Machine-learning estimates, not calculations

Compound  Space group  System  Functional  Result
beta-silicon nitride  -  complex of substitutional Sc on the Si site and substitutional Ge on the Si site  ML-estimated hybrid DFT (HSE06)  binding energy of the complex (Ge<sub>Si</sub><sup>0</sup> + Sc<sub>Si</sub><sup>+</sup> → (Ge<sub>Si</sub>–Sc<sub>Si</sub>)<sup>+</sup>, energy released on pairing) 0.06 eV
corundum (aluminum oxide)  -  complex of substitutional Sn on the Al site and substitutional Mg on the Al site  estimated hybrid DFT (HSE06)  binding energy of the complex (Mg<sub>Al</sub><sup>0</sup> + Sn<sub>Al</sub><sup>+</sup> → (Mg<sub>Al</sub>–Sn<sub>Al</sub>)<sup>+</sup>, energy released on pairing) 0.15 eV
wurtzite gallium(III) nitride  -  complex of interstitial Ga and substitutional La on the Ga site  ML-predicted hybrid DFT (HSE06)  binding energy of the complex (neutral pair from neutral constituents, energy released on pairing) 0.46 eV
diamond-cubic germanium  Fd-3m  complex of a vanadium substitutional and a Si substitutional  ML-predicted hybrid DFT (HSE06)  binding energy of the complex (Si<sub>Ge</sub><sup>0</sup> + vanadium<sub>Ge</sub><sup>-</sup> → (Si<sub>Ge</sub>–vanadium<sub>Ge</sub>)<sup>-</sup>, energy released on pairing) -0.01 eV
monoclinic gallium(III) oxide  -  complex of substitutional Lu on the Ga site and substitutional F on the O site  estimated hybrid DFT (HSE06)  binding energy of the complex (Fermi level at the host's own trapped hole's level, energy released on pairing) 0.11 eV
Si2N2O  Cmc21  K on Si's site next to Zn on Si's site  ML-hybrid DFT (HSE06)  binding energy of the complex (K<sub>Si</sub><sup>2-</sup> + Zn<sub>Si</sub><sup>2-</sup> → (K<sub>Si</sub>–Zn<sub>Si</sub>)<sup>4-</sup>, energy released on pairing) -1.29 eV
monoclinic hafnia  -  complex of substitutional N on the O site and substitutional B on the Hf site  ML-predicted hybrid DFT (HSE06)  binding energy of the complex (B<sub>Hf</sub><sup>2-</sup> + N<sub>O</sub><sup>-</sup> → (B<sub>Hf</sub>–N<sub>O</sub>)<sup>3-</sup>, energy released on pairing) -0.26 eV
m-zirconium dioxide  -  complex of substitutional Cu on the Zr site and substitutional Ba on the Zr site  estimated hybrid DFT (HSE06)  binding energy of the complex (Ba<sub>Zr</sub><sup>2-</sup> + Cu<sub>Zr</sub><sup>3-</sup> → (Ba<sub>Zr</sub>–Cu<sub>Zr</sub>)<sup>5-</sup>, energy released on pairing) -0.42 eV
zinc-blende ZnS  -  complex of substitutional Ta on the Zn site and substitutional Be on the Zn site  estimated hybrid DFT (HSE06)  binding energy of the complex (E<sub>F</sub> = E<sub>v</sub> + E<sub>g</sub>/2, energy released on pairing) 0.13 eV
h-boron nitride  -  complex of substitutional In on the B site and substitutional Fe on the B site  ML-predicted hybrid DFT (HSE06)  binding energy of the complex (Fe<sub>B</sub><sup>+</sup> + In<sub>B</sub><sup>0</sup> → (Fe<sub>B</sub>–In<sub>B</sub>)<sup>+</sup>, energy released on pairing) 0.59 eV
α-quartz silicon dioxide  P3<sub>2</sub>21  complex of an interstitial K atom and an interstitial Cu atom  ML-predicted hybrid DFT (HSE06)  binding energy of the complex (Cu<sub>i</sub><sup>2+</sup> + K<sub>i</sub><sup>+</sup> → (Cu<sub>i</sub>–K<sub>i</sub>)<sup>3+</sup>, energy released on pairing) -1.35 eV
diamond cubic silicon  -  complex of an interstitial Fe atom and an O substitutional  estimated hybrid DFT (HSE06)  binding energy of the complex (O<sub>Si</sub><sup>0</sup> + Fe<sub>i</sub><sup>+</sup> → (O<sub>Si</sub>–Fe<sub>i</sub>)<sup>+</sup>, energy released on pairing) 1.28 eV
bixbyite indium(III) oxide  -  complex of an interstitial Na atom and antisite O on the In sublattice  ML-estimated hybrid DFT (HSE06)  binding energy of the complex (O<sub>In</sub><sup>2+</sup> + Na<sub>i</sub><sup>+</sup> → (O<sub>In</sub>–Na<sub>i</sub>)<sup>3+</sup>, energy released on pairing) 0 eV
tetragonal STO  I4/mcm  complex of an interstitial Co atom and substitutional As on the O site  ML-estimated hybrid DFT (HSE06)  binding energy of the complex (As<sub>O</sub><sup>-</sup> + Co<sub>i</sub><sup>+</sup> → (As<sub>O</sub>–Co<sub>i</sub>)<sup>0</sup>, energy released on pairing) 0.3 eV
zinc-blende aluminum arsenide  F-43m  complex of an interstitial F atom and substitutional C on the As site  ML-estimated hybrid DFT (HSE06)  binding energy of the complex (neutral pair from neutral constituents, energy released on pairing) 1.81 eV
ZB gallium(III) arsenide  -  complex of substitutional P on the As site and substitutional Al on the Ga site  ML-estimated hybrid DFT (HSE06)  binding energy of the complex (Al<sub>Ga</sub><sup>0</sup> + P<sub>As</sub><sup>0</sup> → (Al<sub>Ga</sub>–P<sub>As</sub>)<sup>0</sup>, energy released on pairing) 0.04 eV
rutile stannic oxide  -  complex of substitutional Ca on the Sn site and substitutional Al on the Sn site  estimated hybrid DFT (HSE06)  binding energy of the complex (Al<sub>Sn</sub><sup>0</sup> + Ca<sub>Sn</sub><sup>0</sup> → (Al<sub>Sn</sub>–Ca<sub>Sn</sub>)<sup>0</sup>, energy released on pairing) 1.18 eV
HfZrO4  Pc  Ba on Zr's site next to Sr on Hf's site, an ordered alloy  ML-predicted hybrid DFT (HSE06)  binding energy of the complex (Ba<sub>Zr</sub><sup>0</sup> + Sr<sub>Hf</sub><sup>0</sup> → (Ba<sub>Zr</sub>–Sr<sub>Hf</sub>)<sup>0</sup>, energy released on pairing) 1.03 eV
alpha-stannous oxide  -  complex of substitutional Cl on the O site and substitutional C on the O site  ML-predicted hybrid DFT (HSE06)  binding energy of the complex (C<sub>O</sub><sup>0</sup> + Cl<sub>O</sub><sup>+</sup> → (C<sub>O</sub>–Cl<sub>O</sub>)<sup>+</sup>, energy released on pairing) 0.31 eV
4H-SiC  P63mc  Be on Si's site next to Sc on C's site  ML-estimated hybrid DFT (HSE06)  binding energy of the complex (Be<sub>Si</sub><sup>-</sup> + Sc<sub>C</sub><sup>+</sup> → (Be<sub>Si</sub>–Sc<sub>C</sub>)<sup>0</sup>, energy released on pairing) 3.21 eV
zircon-type hafnium orthosilicate  -  complex of substitutional Y on the Si site and substitutional Al on the Si site  surrogate hybrid DFT (HSE06)  binding energy of the complex (p-type limit, E<sub>F</sub> = E<sub>v</sub>, energy released on pairing) 0.3 eV
MgO (magnesia)  Fm-3m  complex of substitutional Zn on the Mg site and substitutional Zn on the Mg site  surrogate hybrid DFT (HSE06)  binding energy of the complex (p-type limit, E<sub>F</sub> = E<sub>v</sub>, energy released on pairing) -0.48 eV
rutile titania  -  complex of a vacancy on the O sublattice and substitutional Sb on the Ti site  surrogate hybrid DFT (HSE06)  binding energy of the complex (Sb<sub>Ti</sub><sup>+</sup> + V<sub>O</sub><sup>2+</sup> → (Sb<sub>Ti</sub>–V<sub>O</sub>)<sup>3+</sup>, energy released on pairing) 0.02 eV
wurtzite aluminum nitride  P6<sub>3</sub>mc  complex of an interstitial Cr atom and substitutional La on the Al site  estimated hybrid DFT (HSE06)  binding energy of the complex (La<sub>Al</sub><sup>0</sup> + Cr<sub>i</sub><sup>0</sup> → (La<sub>Al</sub>–Cr<sub>i</sub>)<sup>0</sup>, energy released on pairing) 0.48 eV
zinc-blende cadmium telluride  -  complex of an interstitial H atom and substitutional Hf on the Cd site  estimated hybrid DFT (HSE06)  binding energy of the complex (p-type limit, E<sub>F</sub> = E<sub>v</sub>, energy released on pairing) -0.49 eV
CuAu-I ordered InGaAs2  P-4m2  Zn on Ga's site next to interstitial Mn, an ordered alloy  surrogate hybrid DFT (HSE06)  binding energy of the complex (neutral pair from neutral constituents, energy released on pairing) 1.07 eV
zinc-blende ZnSe  F-43m  complex of substitutional Y on the Zn site and substitutional Sr on the Zn site  estimated hybrid DFT (HSE06)  binding energy of the complex (neutral pair from neutral constituents, energy released on pairing) -0.01 eV
hexagonal germania  -  complex of substitutional La on the Ge site and substitutional Hf on the Ge site  surrogate hybrid DFT (HSE06)  binding energy of the complex (Hf<sub>Ge</sub><sup>0</sup> + La<sub>Ge</sub><sup>-</sup> → (Hf<sub>Ge</sub>–La<sub>Ge</sub>)<sup>-</sup>, energy released on pairing) 0.12 eV
C (carbon)  Fd-3m  complex of a Cl substitutional and a Be substitutional  ML-hybrid DFT (HSE06)  binding energy of the complex (E<sub>F</sub> = E<sub>v</sub> + E<sub>g</sub>/2, energy released on pairing) 5.32 eV
InGaZnO<sub>4</sub> (IGZO)  P2/m  complex of substitutional B on the In site and substitutional B on the Ga site, alloy in an ordered configuration  ML-estimated hybrid DFT (HSE06)  binding energy of the complex (neutral pair from neutral constituents, energy released on pairing) 0.12 eV
wurtzite zinc(II) oxide  -  complex of substitutional Sn on the Zn site and substitutional Nb on the Zn site  surrogate hybrid DFT (HSE06)  binding energy of the complex (Nb<sub>Zn</sub><sup>+</sup> + Sn<sub>Zn</sub><sup>+</sup> + e⁻ → (Nb<sub>Zn</sub>–Sn<sub>Zn</sub>)<sup>+</sup>, energy released on pairing) 0.28 eV
zinc-blende gallium(III) phosphide  -  complex of substitutional Be on the Ga site and substitutional Ba on the Ga site  estimated hybrid DFT (HSE06)  binding energy of the complex (Ba<sub>Ga</sub><sup>0</sup> + Be<sub>Ga</sub><sup>-</sup> → (Ba<sub>Ga</sub>–Be<sub>Ga</sub>)<sup>-</sup>, energy released on pairing) 0.6 eV